Machine-learning estimates, not calculations

We ran ML-predicted r²SCAN+rVV10 on BaGeF6(01-12) on BaTe(100) and found that its work of separation is 0.47 J/m².
When W2C(111) on IrO2(110) is calculated with ML-predicted r²SCAN+rVV10, the work of separation is 4.06 J/m².